Machine-learning estimates, not calculations

estimated r2SCAN+rVV10 run on P4/nmm SrHCl(001) on Fd-3m ZnRh2O4(100) finished: work of separation = 1.22 J m⁻²
estimated r2SCAN+rVV10 run on NdGa₂(10-11) on top of Ti₅Al₂C₃(0001) finished: work of separation = 3.11 J m⁻²
estimated r2SCAN+rVV10 run on Fd-3m YPt2(110) on Im-3m Ta(110) finished: work of separation = 4.17 J m⁻²
estimated r2SCAN+rVV10 run on P-3m1 Co2AlSi2(11-20) on Cmcm YGe(111) finished: work of separation = 2.5 J m⁻²
estimated r2SCAN+rVV10 run on Pd₃Sn(110) on top of Cr₃C(001) finished: work of separation = 4.25 J m⁻²
estimated r2SCAN+rVV10 run on PdSb₂(110) on top of Nb₃Te₄(10-10) finished: work of separation = 1.22 J m⁻²
estimated r2SCAN+rVV10 run on molybdenum disilicide-structured WSi₂(110)–Cd(0001) interface (remark: this method has passed no lab check, and failed one on pairs that react) finished: work of separation = 1.54 J m⁻²
estimated r2SCAN+rVV10 run on trigonal La₂O₃(01-11) on top of CuBr(111)A finished: work of separation = 0.76 J m⁻²
estimated r2SCAN+rVV10 run on Pd₄Se(001) on top of Co₂MnSn(100) finished: work of separation = 4.03 J m⁻²
estimated r2SCAN+rVV10 run on Pd₇Se₂(100) on top of rhombohedral Al₂O₃(01-12) (remark: this method failed a lab check: work of separation) finished: work of separation = 1.12 J m⁻²
estimated r2SCAN+rVV10 run on P4/mmm FePt(001) on Pnma SrTa2O6(100) (remark: this method failed a lab check: work of separation) finished: work of separation = 1.42 J m⁻²
estimated r2SCAN+rVV10 run on Co₂Si(100) on top of ZrSi₂(010) finished: work of separation = 5.83 J m⁻²